Q: What does ML-r2SCAN+rVV10 give for the (010) surface of La3Pt4Ga7 in C2/m, No. 12?
A: The electron work function is 3.82 eV.

Q: What does ML-r2SCAN+rVV10 give for amorphous As18Nb8Te74 (remark: a learned potential made the glass)?
A: The elastic modulus is 20.4 GPa.

Task: estimate the ML-r2SCAN+rVV10 result for amorphous Sc16.7Al16.7Zr5.4O61.1 (remark: a learned potential made the glass).
Answer: elastic modulus 142 GPa

Q: What does ML-r2SCAN with HSE06's shift give for amorphous Al26.1Zr5.8Hf5.5Y1.6O54.9N6.1 (remark: a learned potential made the glass; this method failed a lab check)?
A: The estimated Tauc bandgap Eg is 4.72 eV.